1. CsRbAgP (P2_1/m), Rb vacancy: ML-r²SCAN+rVV10 with HSE06 band edges (remark: further charges may be stable) (0/-1) charge transition level above the VBM 0.3 eV
2. Sc5Co2In4 (Pbam), indium–cobalt anti-site defect pair, charge: 0: ML-r2SCAN defect formation energy E_form of a closely spaced antisite pair 1.4 eV
3. lithium(110)–aluminum nitride (10−10) interface: ML-r²SCAN+rVV10 (remark: this method failed a lab check) separation work 1.7 J/m2
4. amorphous SiO2/HfO2 interface modified by a layer of tin oxide: ML-r2SCAN (remark: a learned potential made the glass; this method failed a lab check; the HfO2 is largely crystalline) threshold voltage shift -0.02 V